a-Y0.79Ta0.12Hf0.09O1.665 by ML-r²SCAN+rVV10 (remark: a learned potential made the glass) => Young's modulus of elasticity 116 GPa
amorphous Co61Nb28B11 by ML-r2SCAN (remark: a learned potential made the glass; the modulus is about 15% above a fully relaxed glass's) => Young's modulus of elasticity 165 GPa
amorphous Si7Se84Te9 by ML-r²SCAN+rVV10 (remark: a learned potential made the glass) => Young's modulus of elasticity 12.4 GPa
amorphous B2O3/ZrO2-doped SiO2 (13 mol% B2O3 and 10.2 mol% ZrO2) by ML-r²SCAN+rVV10 (remark: a learned potential made the glass) => Young's modulus of elasticity 54 GPa
a-Ge10Se68Te22 by ML-r²SCAN+rVV10 (remark: a learned potential made the glass) => Young's modulus of elasticity 14.6 GPa
amorphous B77Co17Sr6 oxide by ML-r²SCAN+rVV10 (remark: a learned potential made the glass) => Young's modulus of elasticity 44.9 GPa
a-Si0.5C0.43H0.07 (2.134 g/cm3) by ML-r²SCAN+rVV10 (remark: a learned potential made the glass) => Young's modulus of elasticity 142 GPa
a-Ge0.81Zn0.19O1.81 by ML-r²SCAN+rVV10 (remark: a learned potential made the glass) => Young's modulus of elasticity 52.4 GPa
a-Al23Nb15Te62 by ML-r²SCAN+rVV10 (remark: a learned potential made the glass) => Young's modulus of elasticity 29.2 GPa
a-N27Sb43Si30 (2.415 g/cm3) by ML-r²SCAN+rVV10 (remark: a learned potential made the glass) => Young's modulus of elasticity 72 GPa
amorphous Zr55Zn45 oxynitride with 35% N by ML-r²SCAN+rVV10 (remark: a learned potential made the glass) => Young's modulus of elasticity 124 GPa
a-Si0.26B0.45C0.29 (2.045 g/cm3) by ML-r²SCAN+rVV10 (remark: a learned potential made the glass) => Young's modulus of elasticity 155 GPa